Estimated by a model fitted to DFT

With ML-predicted r2SCAN+rVV10, we obtain for Pm-3m YPd3(110) on Pm-3m YbHg(100) a work of separation per unit area of 3.18 J m-2. With ML-predicted r2SCAN+rVV10, we obtain for ZnWO4 (111)/monoclinic ZrO2 (11-1) a work of separation per unit area of 1.73 J m-2. Calculations on W2C (010)/BaTe3 (100) with ML-predicted r2SCAN+rVV10 (remark: this method failed a lab check: work of separation) yield a work of separation per unit area of 2.46 J m-2. Calculations on PtSi (100)/Ni2Si (101) with ML-predicted r2SCAN+rVV10 yield a work of separation per unit area of 3.28 J m-2. Calculations on NiB (010)/PdS (001) with ML-predicted r2SCAN+rVV10 (remark: this method failed a lab check: work of separation) yield a work of separation per unit area of 1.88 J m-2. With ML-predicted r2SCAN+rVV10, we obtain for Zr3GeO8 (001)/Ba2OTe (001) a work of separation per unit area of 0.67 J m-2. Calculations on C2/m Ga2O3(100) on Pnnm PtO2(100) with ML-predicted r2SCAN+rVV10 yield a work of separation per unit area of 1.98 J m-2. With ML-predicted r2SCAN+rVV10, we obtain for InP (110)/cubic C (110) a work of separation per unit area of 1.86 J m-2. Calculations on Sn (100)/Li2Se (110) with ML-predicted r2SCAN+rVV10 (remark: this method failed a lab check: work of separation) yield a work of separation per unit area of 0.51 J m-2. With ML-predicted r2SCAN+rVV10, we obtain for BaZrO3 (100)/BaSe3 (100) a work of separation per unit area of 0.49 J m-2. Calculations on P-3m1 NiTe2(0001) on Fm-3m Pd(111) with ML-predicted r2SCAN+rVV10 yield a work of separation per unit area of 2.29 J m-2. With ML-predicted r2SCAN+rVV10, we obtain for the LaInO3 (100) (orthorhombic perovskite type)–Nb (110) interface (remark: this method failed a lab check: a work of adhesion's change between two substrates) an interface separation energy of 3 J m-2. Calculations on AuZn (100)/PtSb (10-10) with ML-predicted r2SCAN+rVV10 yield a work of separation per unit area of 1.69 J m-2. With ML-predicted r2SCAN+rVV10, we obtain for Th (110)/MoC (11-20) a work of separation per unit area of 4.18 J m-2. With ML-predicted r2SCAN+rVV10, we obtain for SrBi2Ta2O9 (100)/Bi2GeO5 (100) a work of separation per unit area of 2.59 J m-2. Calculations on BiInO3 (010)/MoSe2 (0001) with ML-predicted r2SCAN+rVV10 yield a work of separation per unit area of 0.39 J m-2. Calculations on Ru (0001)/CaSnF6 (01-12) with ML-predicted r2SCAN+rVV10 (remark: this method failed a lab check: work of separation) yield a work of separation per unit area of 0.58 J m-2. Calculations on Ni2Si (101)/CaH2 (001) with ML-predicted r2SCAN+rVV10 (remark: this method failed a lab check: work of separation) yield a work of separation per unit area of 1.54 J m-2. Calculations on Cu3Al (021)/Al (110) with ML-predicted r2SCAN+rVV10 yield a work of separation per unit area of 2.42 J m-2. With ML-predicted r2SCAN+rVV10, we obtain for LaNi2 (100)/Ba3SiO5 (001) (remark: this method failed a lab check: work of separation) a work of separation per unit area of 1.5 J m-2. Calculations on Fm-3m ThSe(100) on Fm-3m VN(100) with ML-predicted r2SCAN+rVV10 yield a work of separation per unit area of 1.72 J m-2. Calculations on ScB12 (110)/ZrW2 (110) with ML-predicted r2SCAN+rVV10 yield a work of separation per unit area of 6.55 J m-2. Calculations on Pm-3n W(110) on Pnma GeS(001) with ML-predicted r2SCAN+rVV10 (remark: this method failed a lab check: work of separation) yield a work of separation per unit area of 2.35 J m-2. Calculations on Rb2S (111)/RuGe (110) with ML-predicted r2SCAN+rVV10 yield a work of separation per unit area of 0.59 J m-2.